Calculated results with some random noise added

α-Al2O3 (R-3c), carbon on the oxygen site paired with gallium at an aluminum site by approximate HSE06 (remark: some electrons of Ga_Al(-2) may be the host's own) -> Fermi-level-dependent binding energy at the conduction band's bottom -0.47 eV
hexagonal GaN, nearest-neighbour pair of a single Cd atom replacing Ga and interstitial F by approximate HSE06 (remark: Cd_Ga–F_i(+1) can rearrange into a lower defect; Cd_Ga–F_i can rearrange into a lower defect; F_i can rearrange into a lower defect) -> binding energy at E_F = the valence band's top 0.66 eV
β-Ga2O3, S substituting for O as a nearest neighbour of the Si_Ga substitutional defect by approximate HSE06 -> binding energy (positive if they attract) (S_O(0) + Si_Ga(+1) → S_O–Si_Ga(+1)) -0.12 eV
monoclinic ZrO2, Cl replacing an O atom next to a V_Zr vacancy by approximate HSE06 (remark: Cl_O–v_Zr can rearrange into a lower defect; the host may rearrange around v_Zr(-2); v_Zr can rearrange into a lower defect) -> fixed-charge binding energy (q = -1) 3.38 eV
silicon, C_Si-N_Si complex by approximate HSE06 -> binding energy (positive if they attract) (C_Si(0) + N_Si(0) → C_Si–N_Si(0)) 0.61 eV
4H-SiC, Cl on C's site next to a vacancy of C by approximate HSE06 (remark: Cl_C–v_C(-1) has rearranged away from the named sites) -> fixed-charge binding energy (q = -1) 2.44 eV
wurtzite AlN, O_N substitutional defect directly beside Sc on the Al sublattice by approximate HSE06 -> fixed-charge binding energy (q = +1) 0.24 eV
polar orthorhombic HfO2, complex of Si substituting for Hf and Si occupying one Hf site at nearest-neighbour separation by approximate HSE06 (remark: the host may rearrange around Si_Hf–Si_Hf(+2)) -> energy gain upon Si_Hf(+1) + Si_Hf(+1) → Si_Hf–Si_Hf(+2) 0.74 eV
HfZrO4 (Pc), nearest-neighbour pair of Sr on the Hf sublattice and Y at a site normally held by Zr, an ordered alloy by approximate HSE06 (remark: the host may rearrange around Sr_Hf–Y_Zr(0); the host may rearrange around Sr_Hf(+1)) -> pair binding energy (Sr_Hf(+1) + Y_Zr(-1) → Sr_Hf–Y_Zr(0)) 0.49 eV
cubic Y2O3 (Ia-3), nearest-neighbour pair of Ca on the Y sublattice and substitutional Hf on the Y site by approximate HSE06 -> neutral complex dissociation energy 5.18 eV